- CsMgTe3Tm in Cmcm, #63: ML-r2SCAN+rVV10 conduction-band effective mass 0.55 m_e
- ZnSe0.8125Te0.1875/InAs on Si(001): ML-HSE06 + spin-orbit coupling (remark: this method failed a lab check) ΔEc (InAs relative to ZnSe0.8125Te0.1875) -0.73 eV
- cubic MgS(100)/monoclinic Lu2SiO5(10-1) heterojunction: ML-r2SCAN+rVV10 with HSE06 band edges ΔEv (MgS relative to Lu2SiO5) 2.07 eV
- AuTl in Pm-3m, #221: ML-r²SCAN predicted band gap Eg 0.00 eV
- AuCaLuSe3 in Cmcm, #63: ML-r²SCAN conduction-band effective mass 0.50 m_e
- Mo3O25W2Zr5 in P1, #1: ML-HSE (remark: without LO-TO splitting) maximum zone-center phonon frequency (no LO-TO splitting) 1050 cm⁻¹
- CdIn2S2Se2 in P-42m, #111: ML-r2SCAN+rVV10 predicted band gap Eg 1.41 eV
- Zn2Ge3O8 in C2/m, (001) surface: ML-r2SCAN+U+rVV10 ionization potential 7.31 eV
- F5OPRb2 in I4mm, #107: ML-r²SCAN conduction-band effective mass 0.60 m_e
- aluminum silicon calcium boron oxide glass (Al0.56Si0.2Ca0.14B0.1O1.53): ML-r²SCAN (remark: a learned potential made the glass) DC dielectric constant 7.34
- Na0.5Ag0.5SbO3/La0.5Bi0.5ScO3 on La0.5Bi0.5ScO3(001): an ML model of a dielectric-dependent hybrid + spin-orbit coupling (remark: this method failed a lab check) ΔEc (La0.5Bi0.5ScO3 relative to Na0.5Ag0.5SbO3) 2.63 eV
- P-Te-Zr glass (23 at.% Te and 6 at.% Zr, balance P): ML-r2SCAN with HSE06's shift (remark: a learned potential made the glass; this method failed a lab check) predicted optical gap E_opt from Tauc extrapolation 0.83 eV
- GaP(001)–Mo3Si interface: ML-r²SCAN specific interfacial energy 1.27 J m⁻²
- BiBr6In in P-1, #2: ML-HSE ε_inf 4.32
- Mn2Ni9O34S7 in C2/m, #12, T/K = 300: ML-r2SCAN+U lattice thermal conductivity κ_pure of isotopically pure material 3.13 W/m·K
- CaIr2O4 in Cmcm, (110) surface: ML-r²SCAN surface energy per unit area 1.48 J m⁻²
- NbMoN2 in P-6m2, (11-21) surface: ML-GGA-PBEsol work function 3.90 eV
- Ba3Nb–SiO2 interface: ML-r²SCAN (remark: a learned potential made the glass; this method failed a lab check) gate electrode EWF 2.80 eV
- niobium diphosphide in I4/mcm, #140, P_Nb–Nb_P double antisite, charge: 0: ML-r²SCAN total energy change on exchanging the positions of two nearby atoms 4.48 eV
- Be2(BO3)Cl in R-3c, (10-11) surface: ML-r²SCAN surface energy per unit area 0.76 J m⁻²
- PtS2SeY4 in P2/m, #10: ML-r²SCAN plasma energy ħω_p 2.99 eV
- ZnO(0001)–Pt2Si interface: ML-r2SCAN with HSE06 band edges (remark: this method failed a lab check) Schottky barrier Φn -0.57 eV
- Ca2H2LiN in Pnma, #62, T/K = 300: ML-r²SCAN lattice thermal conductivity κ_pure of isotopically pure material 5.6 W/m·K
- monoclinic NbAs2(10-1) on top of cubic MgSe(100): ML-r2SCAN+rVV10 (remark: this method failed a lab check) ideal work of separation (W_sep) 0.38 J m⁻²